Task: estimate the ML-r2SCAN+rVV10 result for monolayer ZrS2 on HfSiS.
Answer: unrelaxed work of separation 0.27 J/m²

Task: estimate the ML-r2SCAN+rVV10 with HSE06 band edges result for a SrCl2(111)/Rb2S(110) junction.
Answer: valence offset (film less substrate) -2.81 eV

Q: What does ML-r2SCAN+rVV10 give for amorphous Cu63Sn20In17 oxide (remark: a learned potential made the glass)?
A: The density is 6.23 g/cm³.

Task: estimate the ML-HSE06 + spin-orbit coupling result for the Ge0.625Si0.375–Mg0.0625Zn0.9375Se heterointerface on GaAs(110) (remark: this method failed a lab check).
Answer: electron barrier from the first layer into the second 0.07 eV

Task: estimate the ML-r2SCAN meta-GGA result for Rh3Mg3Zr [R-3].
Answer: plasma frequency 3.28 eV

Q: What does ML-r2SCAN meta-GGA give for the (201) surface plane of InZn2Mg2 [P4/mbm]?
A: The adsorption energy of F by r2SCAN is -1.92 eV.

Q: What does ML-r2SCAN and r2SCAN+rVV10 give for AlAuSe2 [Ibam]?
A: The static permittivity is 8.3.

Task: estimate the ML-HSE06 hybrid DFT result for P on S's site in Cu3NbS4 [P-43m] (remark: further charges may be stable).
Answer: transition level above valence band (0/-1) 0.92 eV

Q: What does ML-HSE06 hybrid DFT give for a gallium atom occupying a boron lattice site in CaAl2O7B2 [R-3c] (remark: further charges may be stable)?
A: The transition level above valence band (0/-1) is 5.59 eV.

Task: estimate the ML-r2SCAN+rVV10 with HSE06 band edges result for a Ta2N(10-10)/SiC(100) (F-43m) stack, lattice match 2 (remark: this method failed a lab check).
Answer: electron barrier 0.64 eV

Q: What does ML-HSE06 hybrid DFT give for Cs2Ba3Se3Re2O20 [I-4]?
A: The estimated band gap is 4.49 eV.

Q: What does ML-r2SCAN+D3 give for Se0.6Sb0.25Te0.15 glass (remark: a learned potential made the glass)?
A: The formation energy is -0.06 eV/atom.

Q: What does ML-r2SCAN+U and HSE06 give for Sn8Al7SmSb8O48 [Pbcn]?
A: The static permittivity is 11.8.

Q: What does an ML model of the study of a defect (r2SCAN+rVV10, against HSE06's band edges) give for interstitial H in InP [P63mc] (remark: further charges may be stable)?
A: The defect's formation energy in mid-gap, under the growth that favours it is 1.73 eV.

Q: What does ML-r2SCAN+rVV10 with HSE06 band edges give for CoSi2(111)/1L Sb2Te3 (remark: this method failed a lab check)?
A: The electron barrier is -0.03 eV.

Q: What does ML-r2SCAN+rVV10 give for the (100) surface plane of VLuO4 [I41/amd]?
A: The ionization energy is 7.69 eV.

Task: estimate the ML-HSE06 + spin-orbit coupling result for the Ge0.59375Si0.40625–Ga0.9375Al0.0625As heterointerface on Ge(110) (remark: this method failed a lab check).
Answer: electron barrier from the first layer into the second 0.10 eV

Task: estimate the ML-r2SCAN meta-GGA result for Sc0.5C0.25N0.15H0.1 glass (ρ = 2.044 g/cm³) (remark: a learned potential made the glass).
Answer: static dielectric constant 16.4

Task: estimate the ML-r2SCAN with HSE06 band edges result for a hydrogen atom occupying an oxygen lattice site in SrSeO3 [P21/m] (remark: further charges may be stable).
Answer: transition level above valence band (0/-1) 3.22 eV

Q: What does ML-r2SCAN meta-GGA give for CoV2Hf [P4/nmm]?
A: The estimated band gap is 0.00 eV.

Task: estimate the ML-r2SCAN+rVV10 result for Sr3Si2Ag6Te9 [P-1] (remark: without LO-TO splitting).
Answer: top optical phonon 394 cm-1

Q: What does ML-r2SCAN+rVV10 give for the (21-31) surface plane of Hg5Pd [P6/mmm]?
A: The work function is 4.27 eV.

Task: estimate the ML model of a learned potential result for Zn0.57Ta0.26Si0.17O1.56 glass.
Answer: density 5.05 g/cm³

Q: What does ML-r2SCAN with hybrid band edges give for a 4H-SiC channel with a Hf0.9La0.1O1.95 dielectric (remark: a learned potential made the glass; this method failed a lab check)?
A: The electron barrier is 0.83 eV.

Q: What does ML-r2SCAN with HSE06 band edges give for a sulfur-on-lithium antisite defect in TiSrLi2S4 [I-42m] (at the allowed chemical potentials that minimize its formation energy) (remark: further charges may be stable)?
A: The formation energy with Fermi level in mid gap is 1.41 eV.

Task: estimate the ML-r2SCAN meta-GGA result for Sn2Au4Sb [P21/m].
Answer: estimated band gap 0.00 eV

Task: estimate the ML-r2SCAN+rVV10 result for Y0.69Zr0.31O1.66 glass (remark: a learned potential made the glass).
Answer: Young's modulus 121 GPa

Q: What does ML-r2SCAN+rVV10 give for the Ag(001)–GeO2(110) (rutile type) interface (remark: this method failed a lab check)?
A: The work of separation is 1.14 J/m².

Task: estimate the ML-r2SCAN and r2SCAN+rVV10 result for BiTa2CaNa2RbO9 [I-42m].
Answer: static permittivity 22.4

Task: estimate the ML-r2SCAN meta-GGA result for the (100) surface plane of IrIn2O5 [Pc].
Answer: work function 5.04 eV

Q: What does ML-r2SCAN+rVV10 give for CdBr2(0001) [4H polytype]/MgI2(0001) (remark: this method failed a lab check)?
A: The work of separation is 0.17 J/m².

Q: What does ML-r2SCAN+rVV10 give for BaSrMnTe3 [Pnma]?
A: The hole mass is 1.99 m_e.